Within ML-DFT (r2SCAN), a LuRu electrode on a-Al2O3 (remark: a learned potential made the glass) is found to have an ideal work of separation with unrelaxed surfaces of 3.05 J m⁻².

Within ML-DFT (r2SCAN), Ca3Ge4P6 (I-4m2) is found to have a r2SCAN-calculated ε_inf of 10.6.

Ag3AlO9RuSc3 (P3) (300 K) was studied in ML-DFT (r2SCAN), where its lattice thermal conductivity κ_pure of isotopically pure material equals 6.7 W m⁻¹ K⁻¹.

AsVO5 (Pnma) was studied in ML-r²SCAN+U (remark: without LO-TO splitting), where its highest Γ-point phonon frequency equals 1069 cm^-1.

the interface of InxAl1−xAs (x = 0.625) with AlP, coherently strained to (001)-oriented GaAs was studied in ML-HSE06 + SOC (remark: this method failed a lab check), where its conduction band offset (AlP relative to In0.625Al0.375As) equals -0.25 eV.

Within ML-DFT (r2SCAN), HgBe7Te8 (P1) (remark: without LO-TO splitting) is found to have a highest Γ-point phonon frequency of 522 cm^-1.

CaCr3Cu2O7 (R-3m) was studied in ML-DFT (r2SCAN), where its m_h* equals 5.8 m0.

Within ML-DFT (r2SCAN), a (0 0 1) slab of ordered Mg0.5Hg0.5S (P-4m2) (from the bulk band edges) is found to have an ionisation energy of 6.18 eV.

Within ML-hybrid DFT (HSE06), Rh on Sn's site in TiSn2O4 (P42/mbc) (remark: further charges may be stable) is found to have a trap level E_t − E_v (0/1-) of 1.11 eV.

Within ML-r²SCAN+rVV10 with HSE06 band edges, cubic RuSi(100) deposited on cubic CuI(100), lattice match 2 is found to have a valence band offset (RuSi relative to CuI) of 0.47 eV.

Within an ML model of the study of a defect (r²SCAN, against HSE06's band edges, with one trapped carrier's self-interaction removed), H_i in AlBa2O6Ta (P-3m1) (remark: further charges may be stable) is found to have an E_form (mid-gap Fermi level, growth conditions favoring the defect) of 0.94 eV.

amorphous As–Se–S (10 at.% As, 61 at.% Se and 29 at.% S) was studied in an ML model of a learned potential, where its density ρ equals 3.53 g/cm³.

Within ML-r²SCAN with HSE06 band edges, AlGaN2(10-10) contacted by CaSi (remark: this method failed a lab check) is found to have an electron injection barrier of 1.55 eV.

the ML WSSe (S side down)/Mg(0001) interface was studied in ML-r²SCAN+rVV10 with HSE06 band edges (remark: this method failed a lab check), where its electron injection barrier equals 0.34 eV.

Within ML-r²SCAN+rVV10, a stack of two PdO2 monolayers (remark: this method failed a lab check) is found to have an interlayer separation energy of 0.384 J m⁻².

A (1 1 0) slab of Al4GeMg3 (P4/mmm) was studied in ML-DFT (r2SCAN), where its electron work function equals 3.87 eV.

Within ML-r²SCAN with HSE06's shift, amorphous Ag35Sb52Se13 (remark: a learned potential made the glass; this method failed a lab check) is found to have an estimated E_g (Tauc) of 0.37 eV.

PdGa on 4H-SiC(0001) was studied in ML-r²SCAN with HSE06 band edges (remark: this method failed a lab check), where its electron injection barrier equals 1.60 eV.

I_S in GaS (P-6m2) was studied in ML-DD-RSH-CAM (remark: further charges may be stable), where its trap level E_t − E_v (0/1-) equals 2.31 eV.

PuSbTe4Tl2 (P1) was studied in ML-DFT (r2SCAN) (remark: without LO-TO splitting), where its highest Γ-point phonon frequency equals 143 cm^-1.

the interface of InxGa1−xAs (x = 0.8125) with InxGa1−xP (x = 0.5), coherently strained to (001)-oriented AlAs0.125Sb0.875 was studied in ML-HSE06 + SOC (remark: this method failed a lab check), where its conduction band offset (In0.5Ga0.5P relative to In0.8125Ga0.1875As) equals 0.51 eV.

Within ML-hybrid DFT (HSE06), a (0 1 2) slab of Pd3Se4Tl2 (Fmmm) (from the bulk band edges) is found to have an ionisation energy of 5.31 eV.

amorphous Ge–Si–Te–Se (32 at.% Ge, 39 at.% Si, 10 at.% Te and 19 at.% Se) was studied in ML-r²SCAN with HSE06's shift (remark: a learned potential made the glass; this method failed a lab check), where its estimated E_g (Tauc) equals 0.86 eV.

Within ML-DFT (r2SCAN), Co4AsP3 (Fm-3m) is found to have a plasma frequency of 4.29 eV.